ML estimates for possibly hypothetical materials (not first-principles results):

ML-r²SCAN run on orthorhombic Ru4Co2Al3La8 in Imma finished: longitudinal sound speed = 3.71 km/s
ML-r²SCAN run on orthorhombic HfIn3Na3S8 in Amm2 finished: longitudinal sound speed = 4.16 km/s
ML-r²SCAN run on NiPt7 in I4/mmm finished: longitudinal sound speed = 4.27 km/s
ML-r²SCAN run on orthorhombic FeRhLa2 in Amm2 finished: longitudinal sound speed = 3.21 km/s
ML-r²SCAN+rVV10 run on BaSrMgGa in R3m finished: longitudinal sound speed = 3.01 km/s
ML-r²SCAN run on monoclinic Na2CuGe2O6 in P21/c finished: longitudinal sound speed = 4.98 km/s
ML-r²SCAN run on Sc6CaPt5 in Cmmm finished: longitudinal sound speed = 4.15 km/s
ML-r²SCAN run on orthorhombic Ni5YGe2 in Immm finished: longitudinal sound speed = 5.50 km/s